Estimated by a model fitted to DFT

ML-estimated DFT-r2SCAN run on orthorhombic yttrium fluoride, interstitial Co diffusion, 1+ charge state finished: migration barrier = 1.29 eV
ML-predicted DFT-HSE06 run on SiC in F-43m, Mo migration by the vacancy mechanism, 3C, on C's site, paired with a vacancy of C, charge +2 finished: migration barrier = 5.8 eV
surrogate DFT-r2SCAN run on monoclinic hafnium oxide, interstitial Mn diffusion, neutral charge state finished: migration barrier = 2.41 eV
ML-estimated DFT-r2SCAN run on ZrO2 in P21/c, Mn migration by the interstitial mechanism, monoclinic, charge 0 finished: migration barrier = 2.35 eV
estimated DFT-r2SCAN run on zinc-blende gallium phosphide, interstitial Br diffusion, 1+ charge state finished: migration barrier = 1.24 eV
ML-DFT-r2SCAN run on ZnSe in F-43m, Ta migration by the vacancy mechanism, zinc-blende, on Zn's site, paired with a vacancy of Zn, charge -1 finished: migration barrier = 1.69 eV